# Properties predicted by machine learning for materials that may not exist (not calculations)

Calculations on amorphous (TiO2)0.65(SrO)0.35 with ML-r²SCAN+rVV10 (remark: a learned potential made the glass) yield an elastic modulus of 85 GPa.